Within ML-r2SCAN meta-GGA, a-SiO₂/(Ca,Dy)Ox/a-HfO₂ (Ca:Dy = 50:50 in the interlayer) (remark: a learned potential made the glass; this method failed a lab check; the HfO2 is largely crystalline) is found to have a gate threshold voltage shift of -0.66 V.

Within ML-r2SCAN meta-GGA, the (011) facet of Ta₂WGa (Imma, #74) is found to have a WF of 4.3 eV.

AlZn₈Cu₄Ni₅S₂ (Cm, #8) was studied in ML-r2SCAN meta-GGA, where its G-modulus equals 41 GPa.

Within ML-r2SCAN+rVV10, BL Pt₅P₂S₄ (remark: this method failed a lab check) is found to have a work of separation W_sep of 0.48 J/m².

SrLa2MgO5 (C2/c) was studied in ML-r2SCAN meta-GGA, where its clamped-ion dielectric permittivity ε(∞) equals 4.2.

BaGeS₂ (C2/c, #15) was studied in ML-r2SCAN+rVV10, where its me* equals 0.6 mₑ.

Within ML-HSE06 hybrid DFT, KNaIn₂Se₄ (I4̄2d, #122) is found to have an estimated energy band gap of 2.4 eV.

Within ML-HSE06 hybrid DFT, Co on the Mg site in LiMg₂RuH₇ (P6₃/mmc, #194) (remark: further charges may be stable) is found to have an ε(0/+1) − Ev of 1.7 eV.

A vacant C site in Ba₃Li₄C₈O₂₁ (C2/m, #12) was studied in ML-HSE06 hybrid DFT (remark: further charges may be stable), where its ε(0/+1) − Ev equals 1.3 eV.

Within an ML model of a dielectric-dependent hybrid+SOC, the interface of AgNbO₃ with Sr₀.₅Pb₀.₅Zr₀.₅Ti₀.₅O₃, (001) orientation, at the in-plane lattice constant of SrSnO₃ (remark: this method failed a lab check) is found to have a barrier height for electrons going from AgNbO₃ to Sr₀.₅Pb₀.₅Zr₀.₅Ti₀.₅O₃ of 1.2 eV.

Within ML-r2SCAN+rVV10 with HSE06 band edges, Ir(111) on BaF2(110) (fluorite structure) is found to have an electron injection barrier of 4.6 eV.

Na(110)/HfSiO₄(100) (zircon type) was studied in ML-r2SCAN+rVV10 (remark: this method failed a lab check), where its W_sep equals 0.7 J/m².

Within ML-r2SCAN meta-GGA, the (011) facet of ZrV₂O₆ (P2₁/c, #14) is found to have an ionization potential (IP) of 5.5 eV.

crystalline Nb3ReN4 on amorphous HfO2 was studied in ML-r2SCAN meta-GGA (remark: a learned potential made the glass; this method failed a lab check), where its effective work function equals 4.1 eV.

Sc₂MgInN (P4/mmm, #123) was studied in ML-r2SCAN meta-GGA, where its plasma frequency equals 1.3 eV.

Within ML-r2SCAN meta-GGA, the (101) surface of V2FeGe (Ama2) is found to have a surface energy per unit area of 2.2 J/m².

RaAg₂GeS₄ (I222, #23) was studied in ML-r2SCAN, without spin-orbit coupling, over all directions, where its me* equals 0.3 mₑ.

A vacant P site in trilithium heptaphosphide (P2₁2₁2₁, #19) (under the most favorable growth conditions for the defect) was studied in ML-r2SCAN with HSE06 band edges (remark: further charges may be stable), where its midgap formation energy equals 1.9 eV.

Within ML-r2SCAN+rVV10 with HSE06 band edges, the R3̄m Sb₂Te₃(0001)/F4̄3m BN(110) heterojunction is found to have a barrier height for holes going from Sb₂Te₃ to BN of 3.2 eV.

Within ML-r2SCAN meta-GGA, Ba₃Sr₂BrF₁₂ (P6₃/mcm, #193) is found to have an effective mass (holes) of 11 mₑ.

Within ML-r2SCAN meta-GGA, Lu₂PuUNb₂O₁₄ (P1̄, #2) is found to have a me* of 24 mₑ.

F on S's site in InS (R-3m) (in the growth that favours it most) was studied in ML-r2SCAN+rVV10 with HSE06 band edges (remark: further charges may be stable), where its midgap formation energy equals 0.9 eV.

Within ML-r2SCAN meta-GGA, the (101̄0) facet of Tl₈CaO₅ (R3̄m, #166) (from the bulk band edges) is found to have an ionization potential (IP) of 4.4 eV.

Within ML-RPBE, the (310) surface of NdTiP2 (I-4m2) is found to have a ΔE_N (RPBE) of -0.6 eV.

Within ML-r2SCAN+rVV10, single-layer α-In₂Se₃ (octahedral In down) contacted by As(011̄2) is found to have a rigid work of separation of 0.4 J/m².

Pd(001)/Zr-terminated Zr₂SnC(0001) (211 MAX type) was studied in ML-r2SCAN+rVV10 (remark: this method failed a lab check), where its W_sep equals 5.5 J/m².

Vacancy-mediated Sr self-diffusion in strontium nickel molybdate (P2₁/c, #14) (ion charge: 2, path: the easiest) was studied in ML-HSE06 on a learned potential's paths, where its Em equals 2.8 eV.

Li₃Mg₉Ga₃₃Ir₂ (C2/m, #12) was studied in ML-PBEsol+SOC, where its electron-phonon resistivity at 300 K equals 42 μΩ·cm.

single-layer phosphorene contacted by Al(111) was studied in ML-r2SCAN+rVV10 with HSE06 band edges (remark: this method failed a lab check), where its electron injection barrier equals 0.4 eV.

Within ML-r2SCAN+rVV10 with HSE06 band edges, Fm-3m CdF2(111) on P-3m1 Pr2O3(0001) (remark: 4f levels left out) is found to have a barrier height for holes going from CdF₂ to Pr₂O₃ of -2.5 eV.

Within ML-r2SCAN+rVV10, Bi₄Sb₃As₉Se₁₈S₆ (P2₁/m, #11) (remark: without LO-TO splitting) is found to have a maximum zone-center phonon frequency (no LO-TO splitting) of 350 cm-1.

The (011̄5) facet of Ga₂SiBRh₄ (R32, #155) was studied in ML-r2SCAN meta-GGA, where its surface energy per unit area equals 1.5 J/m².